{"formula": "NiRh3In4 (001)", "sg": "I4/mmm", "xc": "ML-RPBE", "E_ads of CO (RPBE) [eV]": -0.93}
{"formula": "La4Ni2Sn5 (001)", "sg": "C2/m", "xc": "ML-RPBE", "E_ads of OH (RPBE) [eV]": -1.19}
{"formula": "CaHf2Ni9", "sg": "R-3m", "case": "(0001) surface", "xc": "ML-RPBE", "E_ads of OH (RPBE) [eV]": -1.00}
{"formula": "Zr10MnMoC12 (001)", "sg": "P4/mmm", "xc": "ML-RPBE", "energy of nitrogen adsorption with the revised Perdew–Burke–Ernzerhof (RPBE) functional [eV]": -0.28}
{"formula": "Zr3GeP (100)", "sg": "Cmcm", "xc": "an ML model of the study of adsorption in HSE06+D4 (starting from r²SCAN's structures)", "adsorption energy E_ads of OH calculated using HSE06 with the D4 dispersion correction [eV]": -2.75}
{"formula": "Fe2Si", "sg": "C2/m", "case": "(101) surface", "xc": "ML-RPBE", "energy of oxygen adsorption with the revised Perdew–Burke–Ernzerhof (RPBE) functional [eV]": -0.41}
{"formula": "LiZn2BO4 (010)", "sg": "Pc", "xc": "an ML model of the study of adsorption in HSE06 (starting from r²SCAN's structures)", "HSE06-calculated hydrogen adsorption energy ΔE_H [eV]": 0.76}
{"formula": "TmFeP (11-21)", "sg": "P-62m", "xc": "ML-RPBE", "energy of oxygen adsorption with the revised Perdew–Burke–Ernzerhof (RPBE) functional [eV]": -2.07}
{"formula": "Lu2Ni3B6 (010)", "sg": "Cmmm", "xc": "ML-r²SCAN", "*NH3 adsorption energy ΔE from r2SCAN [eV]": -1.31}
{"formula": "Sc2NiO4 (001)", "sg": "P4_2/ncm", "xc": "ML-r²SCAN", "*H2O adsorption energy ΔE from r2SCAN [eV]": -1.09}
{"formula": "Mg7Si2Bi3As4", "sg": "P4/nmm", "case": "(111) surface", "xc": "ML-r²SCAN", "r²SCAN adsorption energy of H [eV]": -0.37}
{"formula": "La6Cu5Al", "sg": "Cmmm", "case": "(021) surface", "xc": "ML-RPBE", "E_ads of OH (RPBE) [eV]": -1.90}
{"formula": "RbTi3N4 (001)", "sg": "P2_1/m", "xc": "an ML model of the study of adsorption in HSE06+D4 (starting from r²SCAN's structures)", "N adsorption energy (HSE06+D4) [eV]": 1.29}
{"formula": "Ca2MoO4 (001)", "sg": "I4/mmm", "xc": "ML-RPBE", "energy of chlorine adsorption with the revised Perdew–Burke–Ernzerhof (RPBE) functional [eV]": -1.78}
{"formula": "NiRh2Au (111)", "sg": "P4/mmm", "xc": "ML-RPBE", "E_ads of CO (RPBE) [eV]": -1.68}
{"formula": "Nb4P3N", "sg": "C2/m", "case": "(001) surface", "xc": "ML-r²SCAN", "r²SCAN adsorption energy of O [eV]": -0.93}